A fitted model's guesses for possibly hypothetical materials:

[ML-r²SCAN+rVV10] Al5 P3 S3 in Pc, no. 7: estimated bandgap energy = 2.30 eV